Estimated by a model fitted to DFT

* P6322 Ni3N(11-21) on Pbcn MgTe2O5(001): ML-predicted r2SCAN+rVV10 (remark: this method failed a lab check: work of separation) interface separation energy 0.72 J m⁻²
* L12 HfIr₃(100) covered by cubic ZrMo₂(111): ML-predicted r2SCAN+rVV10 interface separation energy 6.26 J m⁻²
* zircon-type CaCrO₄(101) covered by fcc Au(100): ML-predicted r2SCAN+rVV10 (remark: this method failed a lab check: work of separation) interface separation energy 0.6 J m⁻²
* cubic AlSb(110) covered by cubic LuPd(110): ML-predicted r2SCAN+rVV10 (remark: this method failed a lab check: work of separation) interface separation energy 1.85 J m⁻²
* cubic SiGe(110) covered by NiAs-type RhTe(101̄0): ML-predicted r2SCAN+rVV10 (remark: this method failed a lab check: work of separation) interface separation energy 2.12 J m⁻²
* I4/mmm Ba2ZnN2(110) on C2/c Ta2O5(100): ML-predicted r2SCAN+rVV10 interface separation energy 1.18 J m⁻²
* tetragonal BaTiO₃(100) covered by hexagonal Ti(101̄0): ML-predicted r2SCAN+rVV10 (remark: this method failed a lab check: work of separation) interface separation energy 3.34 J m⁻²
* P63/mmc NiSb(10-10) on I41md NbAs(001): ML-predicted r2SCAN+rVV10 interface separation energy 2.64 J m⁻²
* AuCu3-type TmIn₃(100) covered by cubic TiN(100): ML-predicted r2SCAN+rVV10 interface separation energy 1.38 J m⁻²
* I-42m V3S(110) on Fm-3m HfN(100): ML-predicted r2SCAN+rVV10 interface separation energy 3.73 J m⁻²
* CsCl-type YbIn(111) covered by hexagonal Mg(0001): ML-predicted r2SCAN+rVV10 interface separation energy 1.59 J m⁻²
* tetragonal MnF₂(110) covered by cubic Ir(111): ML-predicted r2SCAN+rVV10 (remark: this method failed a lab check: work of separation) interface separation energy 0.74 J m⁻²